Output of a DFT surrogate for known or invented materials

| Crystal | Symmetry | Case | Method | Remark | Result |
|---|---|---|---|---|---|
| Ca4Se3O(0001) surface | R3m | - | ML-r²SCAN+rVV10 | - | surface energy 0.56 J/m2 |
| Zn4PdCa5 | I4mm | - | ML-r²SCAN | - | shear modulus 21.6 GPa |
| interface between a-Ho0.9Zr0.1Te1.55 and 4H-SiC | - | - | ML-r²SCAN with hybrid band edges | a learned potential made the glass; this method failed a lab check; 4f levels left out | electron barrier 0.18 eV |
| WTaS4(0 1 1) surface | Pmmn | - | ML-r²SCAN | - | work function 5.76 eV |
| Be2Rb4Cs2O5 | C2/m | - | ML-r²SCAN | - | mean linear thermal expansion at 300 K 23.8 ppm/K |
| VLuO4 | I41/amd | Li interstitial defect | ML-r²SCAN with HSE06 band edges | further charges may be stable | transition level above valence band (+1/0) 3.70 eV |
| InBiTl2S4 | R-3m | - | ML-r²SCAN | - | shear modulus 22.7 GPa |
| Ir2ScSi2 | P-6m2 | - | ML-r²SCAN | - | energy of formation -1.01 eV/atom |